Output of a DFT surrogate for real and hypothetical materials (not first-principles results):

melt-quenched amorphous aluminum-germanium-tellurium-sulfur (14 at.% Al, 18 at.% Ge, 37 at.% Te and 31 at.% S) by ML-r²SCAN+rVV10 (remark: a learned potential made the glass) -> mean coordination number 3
melt-quenched amorphous gallium-germanium-selenium (23 at.% Ga, 29 at.% Ge and 48 at.% Se) by ML-r²SCAN+rVV10 (remark: a learned potential made the glass) -> mean coordination number 3
amorphous Si13Te33S54 by ML-r²SCAN+rVV10 (remark: a learned potential made the glass) -> mean coordination number 2
amorphous In30Ge30Te27S13 by ML-r²SCAN+rVV10 (remark: a learned potential made the glass) -> mean coordination number 3